Formula, Space group, System, Theory, Remark, Result
Cu2 Na1 Np3 Se6, "C2/m, #12", -, ML-DFT-r2SCAN, -, average electron effective mass 0.69 m_0
KErS2 (10-14)/tetragonal BaTiO3 (110) heterostructure, -, -, ML-r²SCAN+rVV10 with HSE06 band edges, 4f levels left out, valence band offset Ev(KErS2) − Ev(BaTiO3) 2.15 eV
Cd3 O1 Se2, "Cc, #9", lithium incorporated on the cadmium sublattice, ML-DFT-HSE06, further charges may be stable, ε(0/-1) − Ev 0.20 eV
Ge2 Ni1 Sb3, "Imm2, #44", -, ML-DFT-r2SCAN, -, plasma frequency ωp 3.66 eV
"Na0.5Ag0.5NbO3/BaHf0.75Ti0.25O3 heterostructure, pseudomorphic on SrTiO3(001)", -, -, an ML model of a dielectric-dependent hybrid+SOC, this method failed a lab check, valence band offset Ev(Na0.5Ag0.5NbO3) − Ev(BaHf0.75Ti0.25O3) 0.91 eV
Al1 N5 Ta2 Zn1, "P-1, #2", -, ML-DFT-r2SCAN, -, average electron effective mass 0.75 m_0
Sr2Tl3In3Fe2O10, P3m1, at 300 K, ML-DFT-r2SCAN, -, lattice thermal conductivity without isotope scattering 1.58 W m⁻¹ K⁻¹
SmMn4Al8, I4/mmm, -, ML-DFT-r2SCAN, -, elastic shear modulus 83 GPa